1. CaPoPtGa2 (space group P4/nmm): ML-r²SCAN ħω_p (max) 4.9 eV
2. Ru(10-10) deposited on Ag3Sn(100): ML-r²SCAN+rVV10 shortest film–substrate distance 2.7 Å